Learned estimates of DFT results for possibly hypothetical materials (not calculations)

Calculations on Zr2TcAl3 in P6/mmm with ML-r2SCAN yield a g(E_F) of 0.559 per eV per atom.